Estimated by a model fitted to DFT

crystal, method, work of separation per unit area [J m⁻²]
hexagonal CuAlO2(11-20) grown on orthorhombic Ta3N5(001), estimated r²SCAN+rVV10, 1.64